Machine-learning estimates, not calculations

[ML-estimated r²SCAN+rVV10] Pt(111)–ZrSi(111) interface (remark: this method has passed no lab check, and failed one on pairs that react): work of separation = 4.56 J/m2
[ML-estimated r²SCAN+rVV10] V₃Sb(110)/V₃Ge(110) interface: work of separation = 6.47 J/m2
[ML-estimated r²SCAN+rVV10] Pm-3m HoMg(100) on Pnma YAlO3(110) (remark: this method failed a lab check: work of separation): work of separation = 1.98 J/m2
[ML-estimated r²SCAN+rVV10] cubic La(111)/Ni₃B(010) interface: work of separation = 4.11 J/m2
[ML-estimated r²SCAN+rVV10] Li(100)/FeAs₂(010) interface (remark: this method failed a lab check: work of separation): work of separation = 1.88 J/m2
[ML-estimated r²SCAN+rVV10] Ir₃Si(001)/Bi₂Te₂S(0001) interface (remark: this method failed a lab check: work of separation): work of separation = 1.42 J/m2
[ML-estimated r²SCAN+rVV10] Li₂S(111)/cubic HfO₂(111) interface: work of separation = 0.45 J/m2
[ML-estimated r²SCAN+rVV10] Pnma Pt2Ge3(100) on R-3c Ni3C(10-14): work of separation = 3.81 J/m2
[ML-estimated r²SCAN+rVV10] Sr(001)–C-terminated Ti₃AlC(111) interface (remark: this method has passed no lab check, and failed one on pairs that react): work of separation = 2.19 J/m2
[ML-estimated r²SCAN+rVV10] Ir(111)–HfSi₂(101) interface (remark: this method has passed no lab check, and failed one on pairs that react): work of separation = 4.15 J/m2
[ML-estimated r²SCAN+rVV10] In(001)/Ti₅Si₃(101̄0) interface: work of separation = 2.64 J/m2
[ML-estimated r²SCAN+rVV10] NdHg(100)/ScSb(100) interface: work of separation = 1.52 J/m2
[ML-estimated r²SCAN+rVV10] Ti₃InN(110)/LuRh₂(110) interface: work of separation = 5.23 J/m2
[ML-estimated r²SCAN+rVV10] R-3m PdCoO2(0001) on I-42d AgAlTe2(110) (remark: this method failed a lab check: work of separation): work of separation = 2.54 J/m2
[ML-estimated r²SCAN+rVV10] Bi(0001)/W₂C(010) interface: work of separation = 1.92 J/m2
[ML-estimated r²SCAN+rVV10] Ti₂C(111)/Ac(111) interface: work of separation = 2.62 J/m2